Neural-network predictions for known or invented materials (not first-principles results):

InN (P63mc), (21-30) surface; ML-r²SCAN; ionization potential (IP): 5.28 eV
Al3 Br1 O9 Sr5 (I4/mmm); ML-r²SCAN; bulk modulus: 103 GPa
amorphous Si63Al32Y5 oxynitride with 13% N; an ML model of a learned potential; density: 2.66 g/cm^3
amorphous Mo81Y19 oxynitride with 5% N; ML-r2SCAN+rVV10 (remark: a learned potential made the glass); energy of formation: -2.49 eV atom⁻¹
a-Ga₂Mg₂O₅/InAlAs₂ insulator-semiconductor interface; ML-r2SCAN with hybrid band edges (remark: a learned potential made the glass; this method failed a lab check); conduction band discontinuity (Ga₂Mg₂O₅ minus InAlAs₂): 0.41 eV
interface between CoAl (110) and B-terminated Ta₂B (001) (CuAl2 structure); ML-r2SCAN+rVV10 (remark: this method failed a lab check); interfacial work of separation: 4.36 J/m^2
hexagonal MoSe₂ (0001)/cubic Cu₃TaSe₄ (110), lattice match 3; ML-r2SCAN+rVV10 with HSE06 band edges; valence band lineup (MoSe₂ measured from Cu₃TaSe₄): -0.40 eV
Nb2ReRuAu2 (Pmma); ML-r²SCAN; intraband plasma frequency: 3.91 eV
cubic BaO (100)/orthorhombic MoO₃ (100); ML-r2SCAN+rVV10 with HSE06 band edges; valence band lineup (BaO measured from MoO₃): 2.23 eV
Ag1 O2 Ti1 (C2/m); ML-GGA-PBEsol; room-temperature resistivity: 19.9 μΩ-cm
HfTi2Pd9 (P4/mmm); ML-r²SCAN; bulk modulus: 196 GPa
crystalline W3HfC4 on amorphous HfO2; ML-r²SCAN (remark: a learned potential made the glass; this method failed a lab check); EWF: 4.04 eV